Calculated results with some random noise added

hafnium dioxide [Pca21], H_{i}–V_{Hf} complex / approximate DFT-HSE06 / trap depth E_c − E_t (−/3−): 4.05 eV
β-trisilicon tetranitride [P63/m], V_{N}–C_{Si} complex / approximate DFT-HSE06 (remark: C_Si–v_N can rearrange into a lower defect) / trap depth E_c − E_t (−/2−): 1.67 eV
alpha-Al2O3 [R-3c], Ge on Al's site next to Zn on Al's site / approximate DFT-HSE06 / trap depth E_c − E_t (2+/+): 8.03 eV
bixbyite scandium(III) oxide, Zr_{Sc}–N_{O} complex / approximate DFT-HSE06 / trap depth E_c − E_t (2+/+): 4.2 eV